## SrZr0.25Hf0.75O3/SrSnO3 on LaAl0.25Sc0.75O3(001)
an ML model of a dielectric-dependent hybrid with spin–orbit coupling results
remark: this method failed a lab check
hole barrier from the first layer into the second: 0.2 eV

## DyNaS4Se2W2 (space group Pmma, No. 51)
ML-r2SCAN+rVV10 results
mean linear thermal expansion at 300 K: 9 ppm/K